# Machine-learning estimates

1. cubic Ba2AmNbO6 (Fm-3m, No. 225): ML-r²SCAN + spin-orbit coupling conduction spin splitting coefficient α 0.0000 eV Å
2. Zr3O(0001) covered by ZrSe2(0001): ML-r²SCAN+rVV10 shortest distance across 2.66 Å
3. orthorhombic WPtSi4 (Cmce, No. 64): ML-r2SCAN cohesive energy 5.66 eV/atom
4. VCr4Fe8Ir3 (P4/mmm): ML-r2SCAN spin polarisation of current -8 %
5. PtS (P42/m), interstitial H, in the growth that favours it most: ML-r²SCAN with HSE06 band edges (remark: further charges may be stable) formation energy with Fermi level at valence band top (charge 0) 1.28 eV
6. monoclinic Sr2PdScO6 (P21/c, No. 14): ML-r2SCAN resistivity times mean free path 36.0 ×10⁻¹⁶ Ω m²
7. tetragonal La2Ta2CuSi2Sn (I-4m2, No. 119): ML-r2SCAN permittivity at 633 nm (ε1) 4.8
8. Y2NiNb3Ge4 (P-4m2): ML-r2SCAN interband ε2 (2 eV) 19.8
9. RbKMgH4 (Cmcm): ML-r²SCAN shifted to the HSE06 gap direct absorption at 589 nm 0.0 per μm
10. cubic Na4Ga3Si3O12I (P-43n, No. 218): ML-HSE06 electronic polarisability 28.6 Å³ per formula unit
11. hexagonal Ba5As3 (P63/mcm, No. 193): ML-r2SCAN cohesive energy 3.62 eV/atom
12. tetragonal CaNiPdAu (P-4m2, No. 115): ML-r2SCAN absorption of a small sphere in water (400 to 700 nm) 19.2 μm²/μm³